ML-r²SCAN gives Cl in Co at 400 K a Gibbs energy of GB segregation of -1.27 eV. ML-r²SCAN gives Cd-doped Cu at 450 K a Gibbs energy of GB segregation of -0.52 eV. ML-r²SCAN gives Hf in Ni at 400 K a Gibbs energy of GB segregation of -0.91 eV. ML-r²SCAN gives F in Cu at 400 K a Gibbs energy of GB segregation of -1.01 eV. ML-r²SCAN gives Ta-doped Ru at 450 K a Gibbs energy of GB segregation of -0.26 eV. ML-r²SCAN predicts that Au-doped Ir at 750 K has a Gibbs energy of GB segregation of -0.68 eV. ML-r²SCAN predicts that Ca-doped Ta at 600 K has a Gibbs energy of GB segregation of -1.18 eV. ML-r²SCAN gives Cd-doped Ni at 800 K a Gibbs energy of GB segregation of -0.72 eV. ML-r²SCAN predicts that O-doped Mo at 800 K has a Gibbs energy of GB segregation of -2.64 eV. ML-r²SCAN gives K in Pt at 550 K a Gibbs energy of GB segregation of -1.32 eV. ML-r²SCAN predicts that H in Rh at 800 K has a Gibbs energy of GB segregation of -0.37 eV. ML-r²SCAN gives La in W at 550 K a Gibbs energy of GB segregation of -2.70 eV. ML-r²SCAN predicts that Cr in W at 800 K has a Gibbs energy of GB segregation of -0.59 eV. ML-r²SCAN predicts that Ba-doped Cu at 850 K has a Gibbs energy of GB segregation of -2.26 eV. ML-r²SCAN gives P in Al at 450 K a Gibbs energy of GB segregation of -0.61 eV. ML-r²SCAN predicts that Zr-doped Ni at 400 K has a Gibbs energy of GB segregation of -1.16 eV.